| crystal | symmetry | theory | predicted bandgap [eV] |
|---|---|---|---|
| Ag<sub>8</sub>Pb<sub>3</sub>Sc<sub>4</sub>GeF<sub>28</sub> | Pm, No. 6 | ML-r2SCAN | 2.5 |